Compound  Symmetry  Case  Functional  Remark  Result
orthorhombic YAlO₃(100)/cotunnite-type BaH₂(100) interface  -  -  ML-r2SCAN+rVV10 with HSE06 band edges  -  VBM of the film relative to the substrate -1.88 eV
rhombohedral SrMgIr₃O₈  #160  -  ML-HSE  -  estimated energy band gap 0.19 eV
tetragonal MnPt₇  #87  -  ML-r²SCAN  -  modulus of rigidity (G) 75 GPa
triclinic AgCd(HSO₄)(SO₄)·2H₂O  #1  -  ML-r²SCAN  -  estimated energy band gap 3.38 eV
GdAl2  Fd-3m  -  ML-r²SCAN  -  unscreened plasma frequency 3.39 eV
Al3Re on amorphous Al2O3  -  -  ML-r²SCAN  a learned potential made the glass  ideal work of separation with unrelaxed surfaces 1.72 J m-2
hexagonal PbTeSe₃  #176  -  ML-r2SCAN+D4  -  estimated energy band gap 0.65 eV
Pa-3 PdAs2(110) on P4/nmm Ta2Se(001)  -  -  ML-r2SCAN+rVV10  this method failed a lab check  separation work 0.55 J m-2
bilayer Zr₅P₂I₄  -  -  ML-r2SCAN+rVV10  this method failed a lab check  interfacial work of separation 0.316 J m-2
GaN/a-Si₀.₇Be₀.₃O₁.₇ interface  -  -  ML-r2SCAN with hybrid band edges  a learned potential made the glass; this method failed a lab check  CBM of the insulator relative to the semiconductor 4.10 eV
orthorhombic Ga₂HfO₅  #55  point defect V_{O}[0], O-rich growth conditions  ML-r²SCAN  -  formation enthalpy 4.66 eV
LaInO₃(100) (orthorhombic perovskite type) with a Pd(001) overlayer  -  -  ML-r2SCAN+rVV10 with HSE06 band edges  -  n-type Schottky barrier height 2.00 eV
Zr6VFe5  P2/m  -  ML-r²SCAN  -  unscreened plasma frequency 2.87 eV
amorphous Ga₁₆.₂Si₁₂.₇Zn₁₀.₇O₆₀.₄  -  -  ML-r²SCAN  a learned potential made the glass  dielectric constant κ (static) 8.7
amorphous Te₂₇.₇Mg₅.₃Al₂.₅O₆₄.₅  -  -  ML-r²SCAN  a learned potential made the glass  estimated E_gap (incl. tail states) 2.41 eV
Sr2Sn2V4SeMoO22  P1  -  ML-r²SCAN  -  r2SCAN electronic dielectric constant 3.69
rhombohedral PtTe₆(145̄0) surface  #148  -  ML-r²SCAN  -  work function Φ 4.73 eV
Si/a-Nb₂O₅ interface  -  -  ML-r2SCAN with hybrid band edges, after melting in r2SCAN  this method failed a lab check  CBM of the insulator relative to the semiconductor 0.17 eV
orthorhombic Mg₅Ru₄  #62  -  ML-GGA-PBEsol  -  modulus of rigidity (G) 44.4 GPa
monolayer GeSe on Ni(111)  -  -  ML-r2SCAN+rVV10 with HSE06 band edges  this method failed a lab check  n-type Schottky barrier height 0.88 eV
amorphous GeSiS (atomic ratio Ge:Si:S = 37:22:41)  -  -  an ML model of a learned potential  -  volumetric mass density 2.88 g cm⁻³
V4RhPd3  C2/m  -  ML-r²SCAN  -  bulk modulus B 177 GPa
cubic Mg₂Ge(111) with a rhombohedral MoS₂(0001) overlayer  -  -  ML-r2SCAN+rVV10  this method failed a lab check  separation work 0.53 J m-2
amorphous Y₁₈.₂Ti₈.₄Si₆.₉Hf₂.₉O₆₃.₆  -  -  ML-r2SCAN+rVV10  a learned potential made the glass  volumetric mass density 4.84 g cm⁻³